Surrogate-model predictions for materials that may not exist:

Within ML-HSE06 + spin-orbit coupling, In₀.₅₆₂₅Al₀.₁₂₅Ga₀.₃₁₂₅As/AlAs₁₋ₓSbₓ (x = 0.75) (substrate: InP(001)) (remark: this method failed a lab check) is found to have a hole barrier from the first layer into the second of -0.32 eV.

Within ML-HSE06 + spin-orbit coupling, In0.4375Ga0.5625P/In0.4375Ga0.5625As0.25P0.75 on GaAs(001) (remark: this method failed a lab check) is found to have a hole barrier from the first layer into the second of -0.16 eV.

In₀.₅Ga₀.₅As₀.₀₆₂₅Sb₀.₉₃₇₅/InAs (substrate: AlP₀.₀₆₂₅Sb₀.₉₃₇₅(001)) was studied in ML-HSE06 + spin-orbit coupling (remark: this method failed a lab check), where its hole barrier from the first layer into the second equals 0.69 eV.

Within ML-HSE06 + spin-orbit coupling, InAs₁₋ₓSbₓ (x = 0.0625)/InₓGa₁₋ₓAs (x = 0.75) (substrate: GaAs(001)) (remark: this method failed a lab check) is found to have a hole barrier from the first layer into the second of 0.19 eV.

Within ML-HSE06 + spin-orbit coupling, Al₀.₅₆₂₅Ga₀.₄₃₇₅As₀.₁₈₇₅Sb₀.₈₁₂₅/AlₓGa₁₋ₓSb (x = 0.375) (substrate: GaSb(001)) (remark: this method failed a lab check) is found to have a hole barrier from the first layer into the second of -0.15 eV.

InAs₁₋ₓPₓ (x = 0.1875)/In₀.₆₈₇₅Al₀.₁₂₅Ga₀.₁₈₇₅As₀.₆₈₇₅Sb₀.₃₁₂₅ (substrate: In₀.₃₁₂₅Ga₀.₆₈₇₅As(001)) was studied in ML-HSE06 + spin-orbit coupling (remark: this method failed a lab check), where its hole barrier from the first layer into the second equals -0.38 eV.

InP/GaAs₁₋ₓSbₓ (x = 0.5625) (substrate: In₀.₃₁₂₅Ga₀.₆₈₇₅As(001)) was studied in ML-HSE06 + spin-orbit coupling (remark: this method failed a lab check), where its hole barrier from the first layer into the second equals -0.92 eV.

Within ML-HSE06 + spin-orbit coupling, AlₓGa₁₋ₓAs (x = 0.9375)/Zn₀.₆₈₇₅Cd₀.₃₁₂₅S₀.₁₂₅Se₀.₈₇₅ (substrate: Si(001)) (remark: this method failed a lab check) is found to have a hole barrier from the first layer into the second of 0.48 eV.

Within ML-HSE06 + spin-orbit coupling, In₀.₃₁₂₅Al₀.₆₈₇₅As₀.₂₅P₀.₇₅/In₀.₁₈₇₅Al₀.₅₆₂₅Ga₀.₂₅As (substrate: GaAs(001)) (remark: this method failed a lab check) is found to have a hole barrier from the first layer into the second of -0.46 eV.

Within ML-HSE06 + spin-orbit coupling, InₓAl₁₋ₓP (x = 0.875)/AlAs (substrate: Si₀.₅Ge₀.₅(001)) (remark: this method failed a lab check) is found to have a hole barrier from the first layer into the second of 0.13 eV.

Si₁₋ₓGeₓ (x = 0.4375)/In₀.₀₆₂₅Ga₀.₉₃₇₅As₀.₆₈₇₅P₀.₃₁₂₅ (substrate: Si₀.₂₅Ge₀.₇₅(001)) was studied in ML-HSE06 + spin-orbit coupling (remark: this method failed a lab check), where its hole barrier from the first layer into the second equals 0.22 eV.

HgₓMg₁₋ₓS (x = 0.5625)/Ge (substrate: Ge(001)) was studied in ML-HSE06 + spin-orbit coupling (remark: this method failed a lab check), where its hole barrier from the first layer into the second equals -1.61 eV.

AlₓGa₁₋ₓAs (x = 0.1875)/AlAs₁₋ₓPₓ (x = 0.125) (substrate: In₀.₃₇₅Ga₀.₆₂₅P(001)) was studied in ML-HSE06 + spin-orbit coupling (remark: this method failed a lab check), where its hole barrier from the first layer into the second equals 0.55 eV.

Within ML-HSE06 + spin-orbit coupling, GaAs0.3125Sb0.6875/AlAs0.5Sb0.5 on In0.5Al0.5As0.3125P0.6875(110) (remark: this method failed a lab check) is found to have a hole barrier from the first layer into the second of 0.70 eV.

Within ML-HSE06 + spin-orbit coupling, In₀.₃₇₅Ga₀.₆₂₅As₀.₆₈₇₅Sb₀.₃₁₂₅/In₀.₃₁₂₅Al₀.₆₈₇₅As₀.₈₇₅P₀.₁₂₅ (substrate: GaSb(001)) (remark: this method failed a lab check) is found to have a hole barrier from the first layer into the second of 0.47 eV.

AlAs/AlAs0.875Sb0.125 on InAs(110) was studied in ML-HSE06 + spin-orbit coupling (remark: this method failed a lab check), where its hole barrier from the first layer into the second equals -0.14 eV.

Al₀.₉₃₇₅Ga₀.₀₆₂₅As₀.₉₃₇₅P₀.₀₆₂₅/In₀.₀₆₂₅Al₀.₉₃₇₅As₀.₅P₀.₅ (substrate: GaAs(110)) was studied in ML-HSE06 + spin-orbit coupling (remark: this method failed a lab check), where its hole barrier from the first layer into the second equals 0.16 eV.

Within ML-HSE06 + spin-orbit coupling, InₓGa₁₋ₓAs (x = 0.0625)/GaAs₁₋ₓPₓ (x = 0.4375) (substrate: GaAs(001)) (remark: this method failed a lab check) is found to have a hole barrier from the first layer into the second of 0.16 eV.

Si0.6875Ge0.3125/Si0.84375Ge0.15625 on Ge(001) was studied in ML-HSE06 + spin-orbit coupling (remark: this method failed a lab check), where its hole barrier from the first layer into the second equals 0.07 eV.

Within ML-HSE06 + spin-orbit coupling, In0.625Ga0.375P0.75Sb0.25/In0.25Al0.75As on GaAs(001) (remark: this method failed a lab check) is found to have a hole barrier from the first layer into the second of 0.58 eV.

Within ML-HSE06 + spin-orbit coupling, In₀.₄₃₇₅Al₀.₄₃₇₅Ga₀.₁₂₅As/InₓAl₁₋ₓP (x = 0.625) (substrate: GaP(001)) (remark: this method failed a lab check) is found to have a hole barrier from the first layer into the second of 0.56 eV.

GaAs0.6875Sb0.3125/In0.3125Al0.3125Ga0.375Sb on GaSb(001) was studied in ML-HSE06 + spin-orbit coupling (remark: this method failed a lab check), where its hole barrier from the first layer into the second equals -0.08 eV.

Within ML-HSE06 + spin-orbit coupling, ZnTe/ZnₓHg₁₋ₓSe (x = 0.4375) (substrate: InP(001)) (remark: this method failed a lab check) is found to have a hole barrier from the first layer into the second of 0.58 eV.

ZnS₁₋ₓTeₓ (x = 0.5)/ZnS₁₋ₓTeₓ (x = 0.1875) (substrate: InP(001)) was studied in ML-HSE06 + spin-orbit coupling (remark: this method failed a lab check), where its hole barrier from the first layer into the second equals 0.18 eV.